Approximate values from a learned model for possibly hypothetical materials (not first-principles results)

[ML-r2SCAN with HSE06 band edges] In2Al2As2O9 (space group Pbam), O vacancy, in the growth that favours it most (remark: further charges may be stable): defect formation energy E^f for a mid-gap Fermi level = 1.3 eV
[ML-HSE06 with spin–orbit coupling] Zn0.3125Cd0.6875Se/AlAs on InP(110) (remark: this method failed a lab check): valence-band edge of the first layer above that of the second layer = -0.5 eV
[ML-evGW0] SrMg2S3 (space group P-3m1): predicted bandgap = 4.6 eV
[ML-RPBE] LiAu5Zn2 (space group Pbam), (201) surface: C adsorption energy (RPBE) = 4.2 eV
[ML-hybrid DFT (HSE06)] Ba4SbAsI2 (space group P2/m): predicted bandgap = 1.4 eV
[ML-DFT (r2SCAN)] crystalline Cr3Nb/amorphous ZrO2, interfacial oxygen 2 nm⁻² (remark: a learned potential made the glass; this method failed a lab check): effective metal work function = 3.8 eV
[ML-r2SCAN+rVV10 with HSE06 band edges] orthorhombic IrGe(011) on tetragonal Zn3P2(101) (remark: this method failed a lab check): electron Schottky barrier = 0.8 eV
[ML-DFT (r2SCAN)] a-Si0.52Al0.48O0.898N0.574 (remark: a learned potential made the glass): predicted band gap including tail states = 3.4 eV
[ML-r2SCAN+rVV10] cubic AlAs(111)B with an orthorhombic ZrSi(001) overlayer, fit 2 (remark: this method failed a lab check): ideal work of separation = 1.9 J m⁻²
[ML-r2SCAN+rVV10] a-Nb7Sb5Se88 (at.%) (remark: a learned potential made the glass): E_form = -0.1 eV/atom
[ML-r2SCAN+rVV10] Rb4Te3S3 (space group P1): effective mass of electrons = 0.6 m_e
[ML-r2SCAN+rVV10] amorphous Zn50Ga25Mg25 oxide (remark: a learned potential made the glass): Young modulus = 99 GPa
[ML-r2SCAN+rVV10 with HSE06 band edges] tetragonal SnO2(101)/hexagonal BaAgP(0001) junction: valence-band edge of the film above that of the substrate = -3.2 eV
[ML-hybrid DFT (HSE06)] a-(SiO2)0.693(La2O3)0.222(Al2O3)0.085 (remark: a learned potential made the glass): predicted band gap including tail states = 5.7 eV
[ML-DFT (r2SCAN)] YSn4Ta3O13 (space group P1) (remark: without LO-TO splitting): highest optical phonon frequency at Γ = 872 cm-1
[ML-DFT (r2SCAN)] Al2Ru5Si6 (space group I-4): predicted bandgap = 0.1 eV
[ML-hybrid DFT (HSE06)] W6CuFe3Be2O24 (space group P-1), missing O atom (remark: further charges may be stable): donor level (0/+) above Ev = 1.2 eV
[ML-DFT (r2SCAN)] zirconium (Zr) (space group P6/mmm), dilute Al impurity: dissolution energy from the elemental solute = -0.8 eV
[ML-r2SCAN on a learned potential's paths] AlAuSi2 (space group P4/nmm), Au interstitial migration, path: the easiest: migration energy ΔEm = 0.4 eV
[ML-r2SCAN+D3] a-Ga4Ge27S69 (at.%) (remark: a learned potential made the glass): E_form = -0.3 eV/atom
[ML-r2SCAN+rVV10] Bi(0001) on Li-ended LiAlO2(101) (γ-LiAlO2 structure) (remark: this method failed a lab check): ideal work of separation = 0.3 J m⁻²
[an ML model of the study of adsorption in HSE06+D4 (starting from r2SCAN's structures)] Ba6As3O (space group P4_2), (100) facet: ΔE_ads of H (HSE06-D4) = -0.9 eV
[ML-r2SCAN+rVV10 with HSE06 band edges] cubic Ti2C(100) on cubic Bi4Si3O12(110) (remark: this method failed a lab check): electron Schottky barrier = 1.9 eV
[ML-r2SCAN+rVV10] C4H2CdN2O2 (space group C2/c): effective mass of electrons = 6 m_e
[ML-HSE06 with spin–orbit coupling] Ge–Ge0.71875Si0.28125 heterointerface, strained to Si0.34375Ge0.65625 (001) (remark: this method failed a lab check): conduction-band edge of the second layer above that of the first layer = -0.1 eV
[ML-r2SCAN+rVV10] germanium selenide (GeSe) (space group Pnma): average linear thermal expansivity at T = 300 K = 12 10⁻⁶/K
[an ML model of a learned potential] amorphous Ge42Se12Si4S42: dens. = 3.6 g/cm³
[ML-r2SCAN+U] Ti2In2S7 (space group P-1), (01-1) facet, from the bulk band edges: ionisation energy = 6.3 eV
[ML-r2SCAN+rVV10] ZrLi11Ge2As7 (space group P2_1) (remark: without LO-TO splitting): highest optical phonon frequency at Γ = 422 cm-1
[ML-HSE06 with spin–orbit coupling] ZnS0.125Te0.875/Si0.75Ge0.25 on AlAs(001) (remark: this method failed a lab check): conduction-band edge of the second layer above that of the first layer = -0.9 eV
[ML-r2SCAN+U and HSE06] CrGa2BiO6 (space group C2/c): high-frequency dielectric constant ε∞ = 4.5
[ML-r2SCAN with HSE06's shift] amorphous Al30Ga27Se43 (remark: a learned potential made the glass; this method failed a lab check): predicted optical band gap (Tauc) = 1.8 eV